Output of a DFT surrogate for possibly hypothetical materials.

With ML-DFT (r2SCAN), we obtain for Ag$_5$CoGa$_6$ in #10 an elastic constant (C33) of 135 GPa.